Calculated results with some random noise added

approximate HSE06 predicts that Be on Al's site next to Be on Al's site in wurtzite AlN has a binding energy associated with Be_Al(-1) + Be_Al(-1) → Be_Al–Be_Al(-2) of -0.18 eV.
approximate HSE06 predicts that the F_O-V_O complex in rutile GeO2 has a binding energy of the complex formed via F_O(+1) + v_O(0) → F_O–v_O(+1) of 0.41 eV.
approximate HSE06 predicts that a Ta_W substitution paired with a missing W atom in 2H-WSe2 has a stabilization energy of the pair in Ta_W(-1) + v_W(0) → Ta_W–v_W(-1) of 0.28 eV.
approximate HSE06 predicts that Ti on Mg's site next to a vacancy of O in periclase (MgO) has an energy released by the reaction Ti_Mg(+2) + v_O(+1) → Ti_Mg–v_O(+3) of -1.06 eV.
approximate HSE06 gives a complex of a vacant O site and a vacancy left by a missing O atom at nearest-neighbour separation in rutile SnO2 a binding energy, neutral complex from neutral partners of 0.67 eV.
approximate HSE06 predicts that the Si_In-V_In pair in bixbyite In2O3 (remark: the host may rearrange around Si_In–v_In(+2); the host may rearrange around v_In(+1)) has a charge-conserving binding energy for Si_In(+1) + v_In(+1) → Si_In–v_In(+2) of 0.96 eV.
approximate HSE06 gives one C atom in place of a host O atom and Ca occupying one Hf site on neighbouring sites in m-HfO2 a reaction energy gain for C_O(-1) + Ca_Hf(-2) → C_O–Ca_Hf(-3) of -0.69 eV.
approximate HSE06 predicts that tin in place of one germanium atom paired with a missing silicon atom in zinc-blende SiGe in F-43m (an ordered alloy) (remark: Sn_Ge(0) can rearrange into a lower defect) has a binding energy (positive if they attract) (Sn_Ge(0) + v_Si(+1) → Sn_Ge–v_Si(+1)) of 0.76 eV.
approximate HSE06 predicts that boron substituting for carbon paired with substitutional nitrogen on the carbon sublattice in cubic diamond (C) has a binding energy (positive if they attract) (B_C(-1) + N_C(+1) → B_C–N_C(0)) of 2.74 eV.
approximate HSE06 gives substitutional C on the P site next to one Be atom in place of a host In atom in zinc-blende InP an energy released by the reaction Be_In(-1) + C_P(-1) → Be_In–C_P(-2) of -0.51 eV.
approximate HSE06 predicts that a single Si atom replacing B and an interstitial H atom on neighbouring sites in zinc-blende BAs has a binding energy in the neutral charge state of 2.19 eV.
approximate HSE06 gives the 1NN complex of the O-on-C substitution with B at a site normally held by Si in 4H-SiC in P63mc an energy released by the reaction B_Si(-1) + O_C(+1) → B_Si–O_C(0) of 1.74 eV.
approximate HSE06 gives the Al_Zn-Al_Zn complex in zinc-blende ZnSe in F-43m a Fermi-level-dependent binding energy at the conduction band's bottom of -0.26 eV.
approximate HSE06 predicts that Au on Si's site next to Te on Si's site in diamond cubic Si has a defect-pair binding energy for Au_Si(-1) + Te_Si(0) → Au_Si–Te_Si(-1) of 2.22 eV.
approximate HSE06 predicts that F substituting for O directly beside Ti at a site normally held by Hf in HfZrO4 in Pc (an ordered alloy) has a pair binding energy for a Fermi level at the conduction band's bottom of 0.04 eV.
approximate HSE06 predicts that one Y atom in place of a host Hf atom next to Ti occupying one Hf site in HfSiO4 in I41/amd has a binding energy (positive if they attract) (Fermi level at the conduction band's bottom) of -0.84 eV.
approximate HSE06 predicts that the nearest-neighbour configuration of Al at a site normally held by Si and Ga at a site normally held by Si in α-quartz SiO2 has a stabilization energy of the pair in Al_Si(0) + Ga_Si(0) → Al_Si–Ga_Si(0) of 0.4 eV.
approximate HSE06 gives the N_O substitutional defect paired with F occupying one O site at nearest-neighbour distance in beta-Ga2O3 in C2/m a charge-neutral pair binding energy of 2.94 eV.